1. tetragonal Na<sub>2</sub>Pt<sub>4</sub>GaSi<sub>3</sub> (space group P-4m2, No. 115): ML-DFT-r2SCAN sunlight absorbed by an opaque piece 31.9 %